Rough figures, taken from calculations and perturbed at random

Within approximate HSE06, Ti substituting for Hf immediately neighbouring a vacant O site in polar orthorhombic HfO2 is found to have a pair binding energy at total charge -2 of 0.17 eV.

Sodium at a calcium site next to a V_Ca vacancy in fluorite CaF2 was studied in approximate HSE06 (remark: the host may rearrange around Na_Ca–v_Ca(-1); the host may rearrange around v_Ca(0)), where its charge-conserving binding energy for Na_Ca(-1) + v_Ca(0) → Na_Ca–v_Ca(-1) equals 0.48 eV.

Within approximate HSE06, the Mg_Al-V_Al pair in rhombohedral LaAlO3 [R-3c] (remark: the host may rearrange around Mg_Al–v_Al(0)) is found to have a 0/-2 thermodynamic level below the CBM of 3.58 eV.

Within approximate HSE06, Zr in place of one Al atom next to a N vacancy in w-AlN is found to have a +2/+1 level below the conduction band minimum of 2.97 eV.

Within approximate r2SCAN, Sc hopping via vacancies in Al2O3 [C2/m] (θ-phase, on Al's site, paired with a vacancy of Al, charge -3) is found to have a rate-limiting migration barrier (along [0 1 0]) of 2.99 eV.

The Ca_Y-Ge_Y pair in bixbyite Y2O3 was studied in approximate HSE06, where its pair binding energy for a Fermi level at mid-gap equals 0.45 eV.

Within approximate HSE06, substitutional As on the Si site as a nearest neighbour of P on the C sublattice in 4H-SiC (remark: As_Si–P_C(0) can rearrange into a lower defect) is found to have an association energy for As_Si(+1) + P_C(+1) + 2 e⁻ → As_Si–P_C(0) of 1.14 eV.

One C atom in place of a host Si atom and a single Fe interstitial side by side in diamond cubic Si [Fd-3m] was studied in approximate HSE06, where its pair binding energy at total charge +1 equals -0.15 eV.

C(O) diffusing via V(O) carrying total charge 0 in La2O3 (hexagonal) was studied in approximate r2SCAN, where its migration barrier (within the (0 0 1) plane) equals 0.73 eV.

The 0 state of Fe on interstitial sites in zinc-blende ZnTe (unpaired electrons: 2) was studied in approximate HSE06 (remark: The search reached its limit of time before it had tried every likely hop, so a lower path is likelier than usual; By HSE06's final energies the form with 4 unpaired electrons is 0.06 eV lower, but its own barrier failed a test), where its rate-limiting migration barrier (in all three dimensions) equals 1.31 eV.

Within approximate HSE06, Al on Zr's site next to Ti on Hf's site in HfZrO4 [Pc] (an ordered alloy) is found to have a binding energy for Al_Zr(0) + Ti_Hf(0) → Al_Zr–Ti_Hf(0) of 0.46 eV.

The Ge_Ga-N_i complex in wurtzite GaN was studied in approximate HSE06, where its charge-conserving binding energy for Ge_Ga(+1) + N_i(0) → Ge_Ga–N_i(+1) equals 0.19 eV.

B substituting for C next to Si on the C site in diamond was studied in approximate HSE06, where its binding energy of the neutral pair equals 0.36 eV.

Within approximate HSE06, interstitial H diffusion in GaSb [F-43m] (zinc-blende, charge -1) is found to have a diffusion barrier (in all three dimensions) of 1.32 eV.

Within approximate HSE06, the nearest-neighbour pair of a vacancy on the Sc sublattice and F on the O sublattice in bixbyite Sc2O3 is found to have an association energy for F_O(+1) + v_Sc(-3) → F_O–v_Sc(-2) of 1.4 eV.

Within approximate HSE06, Al substituting for Zn with a vacancy left by a missing Zn atom as its nearest neighbour in zinc-blende ZnS (remark: the host may rearrange around Al_Zn–v_Zn(+1)) is found to have an energy gain upon Al_Zn(+1) + v_Zn(0) → Al_Zn–v_Zn(+1) of 0.95 eV.

Mg in place of one Zn atom next to the In vacancy in InGaZnO4 [P2/m] (an ordered alloy) was studied in approximate HSE06 (remark: the host may rearrange around Mg_Zn–v_In(0); Mg_Zn–v_In can rearrange into a lower defect; the host may rearrange around v_In(0)), where its E_B (neutral) equals -0.42 eV.

Zn migration by the interstitial mechanism in GeO2 [P3121] (α-quartz, charge +2) was studied in approximate r2SCAN, where its activation energy for migration (along [0 0 1]) equals 0.19 eV.

B on Si's site next to Ga on Si's site in zinc-blende SiGe (an ordered alloy) was studied in approximate HSE06 (remark: B_Si–Ga_Si(-2) can rearrange into a lower defect; B_Si(-1) can rearrange into a lower defect), where its binding energy when E_F lies at the valence band's top equals -0.38 eV.

Within approximate HSE06, a missing gallium atom beside tellurium replacing an arsenic atom in zinc-blende GaAs is found to have a -1/-2 charge-state transition energy above the VBM of 1.04 eV.

Within approximate r2SCAN, interstitial Sn diffusion in HfSiO4 [I41/amd] (zircon-type, charge +4) is found to have a hopping barrier for long-range diffusion (along [0 0 1]) of 1.09 eV.

The nearest-neighbour configuration of one F atom in place of a host O atom and the C_Si substitutional defect in α-quartz SiO2 was studied in approximate HSE06 (remark: some electrons of C_Si(-2) may be the host's own; the host may rearrange around C_Si(-2)), where its binding energy for E_F pinned at the conduction band's bottom equals 0.55 eV.

Within approximate r2SCAN, N_O bound to a nearest-neighbour O vacancy in charge state +1 in SnO (tetragonal) is found to have a migration barrier (within the (0 0 1) plane) of 0.86 eV.

In_Mo bound to a nearest-neighbour Mo vacancy in Mo (bcc) was studied in approximate r2SCAN, where its activation energy for migration (in all three dimensions) equals 1.82 eV.

The C_N-C_N complex in sinoite (Si2N2O) was studied in approximate HSE06, where its energy lowering upon pairing, C_N(-1) + C_N(-1) → C_N–C_N(-2) equals -1.16 eV.

Within approximate HSE06, As on Te's site next to a vacancy of Cd in zinc-blende CdTe [F-43m] (remark: As_Te–v_Cd(+2) can rearrange into a lower defect; the host may rearrange around As_Te–v_Cd(-1); As_Te–v_Cd can rearrange into a lower defect) is found to have a E_C − ε(+2/-1) of 1.42 eV.

A single H interstitial next to a single H interstitial in rutile TiO2 was studied in approximate HSE06 (remark: sensitive to the host's soft mode), where its binding energy when E_F lies at the host's own trapped electron's level equals -0.13 eV.

Within approximate HSE06, the Al_Mg substitutional defect directly beside N on the O sublattice in MgO [Fm-3m] (remark: Al_Mg–N_O(+4) may not be converged) is found to have a pair binding energy (Al_Mg(+1) + N_O(+3) → Al_Mg–N_O(+4)) of -0.87 eV.

Within approximate HSE06, a single O vacancy with F occupying one O site as its nearest neighbour in wurtzite ZnO is found to have a fixed-charge binding energy for F_O(+1) + v_O(0) → F_O–v_O(+1) of 0.25 eV.

Within approximate HSE06, one Sr atom in place of a host Zr atom and one Y atom in place of a host Zr atom on neighbouring sites in monoclinic ZrO2 [P21/c] (remark: the host may rearrange around Sr_Zr–Y_Zr(0); the host may rearrange around Sr_Zr(0)) is found to have a neutral binding energy of 0.8 eV.

A vacant Ge site next to the H interstitial in diamond-cubic Ge was studied in approximate HSE06, where its binding energy (attraction positive) for v_Ge(-1) + H_i(-1) → v_Ge–H_i(-2) equals 1.92 eV.

Within approximate HSE06, a complex of Mg on the Ga site and Zn substituting for Ga in 3C-GaP is found to have a binding energy in the neutral charge state of 0.15 eV.